Surrogate-model predictions

1. hexagonal ScTe(10-10)/tetragonal BaS3(100) interface: surrogate r2SCAN+rVV10 (remark: this method failed a lab check: work of separation) interfacial work of separation 1.02 J/m2
2. rhombohedral Bi2Te3(0001)/tetragonal CsAgO(110) interface: surrogate r2SCAN+rVV10 interfacial work of separation 0.29 J/m2